Within ML-DD-RSH-CAM, a N vacancy defect (Vac<sub>N</sub>) in ZrBeN<sub>2</sub> (I-42d) (remark: further charges may be stable) is found to have a (1+/0) thermodynamic transition level above the valence band edge of 3.1 eV.
Within ML-r2SCAN with HSE06 band edges, Cu on Zn's site in KZn2ScO4 (I-42m) (remark: further charges may be stable) is found to have a (1+/0) thermodynamic transition level above the valence band edge of 1.0 eV.
Within ML-HSE06 hybrid DFT, Bi on Se's site in InSe (C2/m) (remark: further charges may be stable) is found to have a (1+/0) thermodynamic transition level above the valence band edge of 0.4 eV.
F replacing O (F<sub>O</sub>) in Y<sub>2</sub>CaO<sub>4</sub> (Fd-3m) was studied in ML-HSE06 hybrid DFT (remark: further charges may be stable), where its (1+/0) thermodynamic transition level above the valence band edge equals 5.4 eV.
Within ML-r2SCAN with HSE06 band edges, K on Ba's site in Ba3(BO3)P (P63/mmc) (remark: further charges may be stable) is found to have a (1+/0) thermodynamic transition level above the valence band edge of 0.1 eV.
Within ML-DD-RSH-CAM, substitutional Tm on the Ag site in In₂LiAgS₄ (I4̄2m) (remark: further charges may be stable; 4f levels left out) is found to have a (1+/0) thermodynamic transition level above the valence band edge of 2.5 eV.
Mg replacing Cu (Mg<sub>Cu</sub>) in ZrInCuSe<sub>3</sub> (Cmcm) was studied in ML-DD-RSH-CAM (remark: further charges may be stable), where its (1+/0) thermodynamic transition level above the valence band edge equals 0.8 eV.
Cu in an interstitial position (Cu<sub>i</sub>) in CdBa<sub>4</sub>Se<sub>3</sub>O<sub>2</sub> (F-43m) was studied in ML-r2SCAN+rVV10 with HSE06 band edges (remark: further charges may be stable), where its (1+/0) thermodynamic transition level above the valence band edge equals 2.6 eV.
Ir on Zn's site in Zn2MoO4(TeO3) (P21) was studied in ML-HSE06 hybrid DFT (remark: further charges may be stable), where its (1+/0) thermodynamic transition level above the valence band edge equals 2.8 eV.
An I self-interstitial (I<sub>i</sub>) in CaSbO<sub>2</sub>I (Cmcm) was studied in ML-HSE06 hybrid DFT (remark: further charges may be stable), where its (1+/0) thermodynamic transition level above the valence band edge equals 1.3 eV.
Within ML-r2SCAN with HSE06 band edges, B on Br's site in C8H5BrN2S (P-1) (remark: further charges may be stable) is found to have a (1+/0) thermodynamic transition level above the valence band edge of 0.9 eV.
Within ML-DD-RSH-CAM, Tb replacing Cd (Tb<sub>Cd</sub>) in BeCd<sub>4</sub>S<sub>5</sub> (I-4) (remark: further charges may be stable; 4f levels left out) is found to have a (1+/0) thermodynamic transition level above the valence band edge of 3.1 eV.
Zr replacing Bi (Zr<sub>Bi</sub>) in MoBiMnO<sub>6</sub> (I4<sub>1</sub>/acd) was studied in ML-r2SCAN with HSE06 band edges (remark: further charges may be stable), where its (1+/0) thermodynamic transition level above the valence band edge equals 1.9 eV.
Within ML-HSE06 hybrid DFT, Gd replacing Ca (Gd<sub>Ca</sub>) in calcium fluoride (Pnma) (remark: further charges may be stable; 4f levels left out) is found to have a (1+/0) thermodynamic transition level above the valence band edge of 8.6 eV.
A Se vacancy defect (Vac<sub>Se</sub>) in Nb<sub>4</sub>Na<sub>9</sub>K<sub>3</sub>Se<sub>8</sub>O<sub>8</sub> (P3) was studied in ML-HSE06 hybrid DFT (remark: further charges may be stable), where its (1+/0) thermodynamic transition level above the valence band edge equals 2.2 eV.
Within ML-HSE06 hybrid DFT, Tb on Ba's site in Ba2ScTaO6 (I4/m) (remark: further charges may be stable; 4f levels left out) is found to have a (1+/0) thermodynamic transition level above the valence band edge of 4.6 eV.
Within ML-HSE06 hybrid DFT, As replacing In (As<sub>In</sub>) in indium(III) phosphide (F-43m) (remark: further charges may be stable) is found to have a (1+/0) thermodynamic transition level above the valence band edge of 1.0 eV.
Fe replacing Bi (Fe<sub>Bi</sub>) in Bi<sub>2</sub>SrO<sub>4</sub> (C2/m) was studied in ML-r2SCAN+rVV10 with HSE06 band edges (remark: further charges may be stable), where its (1+/0) thermodynamic transition level above the valence band edge equals 1.2 eV.
W replacing Ta (W<sub>Ta</sub>) in TaRhSr<sub>4</sub>O<sub>8</sub> (Cmmm) was studied in ML-r2SCAN with HSE06 band edges (remark: further charges may be stable), where its (1+/0) thermodynamic transition level above the valence band edge equals 2.4 eV.
Within ML-HSE06 hybrid DFT, P on C's site in C12H30IN6NaO6 (R-3) (remark: further charges may be stable) is found to have a (1+/0) thermodynamic transition level above the valence band edge of 2.8 eV.
Within ML-HSE06 hybrid DFT, H in an interstitial position (H<sub>i</sub>) in strontium sulphide (P6<sub>3</sub>mc) (remark: further charges may be stable) is found to have a (1+/0) thermodynamic transition level above the valence band edge of 2.2 eV.
Pd on Se's site in TiAsPSe6 (R3) was studied in ML-r2SCAN+rVV10 with HSE06 band edges (remark: further charges may be stable), where its (1+/0) thermodynamic transition level above the valence band edge equals 0.5 eV.
Within ML-r2SCAN+rVV10 with HSE06 band edges, a Br vacancy defect (Vac<sub>Br</sub>) in Tl<sub>6</sub>I<sub>5</sub>Br (C2/m) (remark: further charges may be stable) is found to have a (1+/0) thermodynamic transition level above the valence band edge of 1.9 eV.
Vanadium replacing Mg in MgAg<sub>2</sub>GeO<sub>4</sub> (I-4) was studied in ML-r2SCAN with HSE06 band edges (remark: further charges may be stable), where its (1+/0) thermodynamic transition level above the valence band edge equals 2.0 eV.